crystal	symmetry	theory	result
CaSO₄(100) (Cmcm)/ZnO(0001)A (P6₃mc) heterointerface	-	ML-r2SCAN+rVV10 with HSE06 band edges	valence band lineup (CaSO₄ measured from ZnO) -1.4 eV
MgGe₂O₅(041) surface	Pbam, orthorhombic	ML-r2SCAN+rVV10	E_vac − E_VBM 7.4 eV
CoMnAs₂(10-10) surface	P-3m1, trigonal	ML-r2SCAN meta-GGA	workfunction 5.0 eV
PdSr₃Sb₂	Pnma, orthorhombic	ML-r2SCAN meta-GGA	effective mass of electrons 0.7 m₀